Machine-learning estimates, not calculations

Calculations on C on O's site next to O on Ga's site in β-Ga2O3 with surrogate HSE06 (remark: shallow levels aren't counted) yield a location of ε(+2/+1) above the valence band edge of 2.59 eV. With surrogate HSE06, we obtain for S on the O sublattice directly beside a single Ti vacancy in anatase TiO2 (remark: shallow levels aren't counted) a transition level above valence band (-2/-4) of 2.93 eV. With ML-predicted HSE06, we obtain for a N atom occupying a C site paired with an O_C substitution in C (Fd-3m) (remark: shallow levels aren't counted) a 0/-1 charge-state transition energy above the VBM of 3.42 eV. Calculations on a single Be atom replacing La with C occupying one O site as its nearest neighbour in hexagonal La2O3 (P-3m1) with estimated HSE06 (remark: shallow levels aren't counted) yield a thermodynamic +5/+3 level above the valence band of 2.47 eV.